Values estimated by a neural network for known or invented materials (not first-principles results)

[ML-r2SCAN meta-GGA] Sr2Au2O5 [P4/mmm]: compression modulus = 91 GPa
[ML-r2SCAN+rVV10] Fm-3m Al(110) grown on P212121 Ag2SiO3(001) (remark: this method failed a lab check): ideal work of separation (W_sep) = 2.5 J/m2
[ML-HSE06 hybrid DFT] LuSbO4 [C2/c], interstitial Sb (remark: further charges may be stable): charge-state transition level (0/1−) referenced to the VBM = 3.9 eV
[ML-r2SCAN+rVV10] glassy (Bi2O3)0.444(B2O3)0.241(Li2O)0.167(SiO2)0.148 (remark: a learned potential made the glass): modulus of elasticity = 50 GPa
[ML-r2SCAN meta-GGA] Ag3SbSe3 [Pnma]: effective mass of electrons = 0.5 m0
[ML-r2SCAN meta-GGA] Ni2HgGeSe3S [Cm], (001) face: surface energy = 0.3 J/m2
[ML-r2SCAN+rVV10 with HSE06 band edges] Os(10-10)/single-layer ZrSe2 junction (remark: this method failed a lab check): barrier height Φ_Bn = 0.4 eV
[ML-r2SCAN with HSE06 band edges] In3Bi5O12 [Pmna], Sn replacing Bi, optimal growth conditions for forming the defect (remark: further charges may be stable): midgap formation energy = 1.4 eV